About these data: all values are estimated by a machine-learned model of the named method and are neither calculated nor measured. Some random noise has been added.

We consider an empty Al lattice site immediately neighbouring Fe at a site normally held by Al in θ-Al2O3, for which the surrogate HSE06 defect-pair binding energy (all species neutral, positive for attraction) is about 1.9 eV.
For a single N interstitial in the first coordination shell of Zr at an interstitial site in bixbyite Sc2O3 (remark: all defects neutral), the surrogate HSE06 defect-pair binding energy is 5.4 eV.
Checked the surrogate HSE06 binding energy for a single O vacancy immediately neighbouring the Si-on-Ti substitution in rutile TiO2 (remark: all defects neutral) and got 0.52 eV.
For zinc-blende ZnTe with a vacancy left by a missing Zn atom sitting right next to substitutional Br on the Te site, the complex binding energy (sum of the two neutral formation energies minus that of the neutral pair) at the surrogate HSE06 level of theory is about 1.8 eV.
Surrogate HSE06 predicts the defect binding energy (pair and separate parts all uncharged, positive means bound) for the As-on-Ge substitution in the first coordination shell of a vacancy on the O sublattice in rutile GeO2 to be 0.5 eV.
This section concerns a pair of adjacent defects in rutile GeO2 comprising the Al-on-Ge substitution and an interstitial O atom, whose binding energy (separated minus paired, all defects neutral) in surrogate HSE06 is about 0.8 eV.
The pair stabilization energy (energy saved by combining two neutral defects into a neutral complex) for a pair of adjacent defects in SiC (P63mc) comprising interstitial Mn and an interstitial Nb atom, according to surrogate HSE06, is 1.8 eV.
Method: surrogate HSE06; property: defect binding energy (pair and separate parts all uncharged, positive means bound); structure: the 1NN complex of a single Ni interstitial with Ag occupying one Ga site in zinc-blende GaAs; value: 1.8 eV.
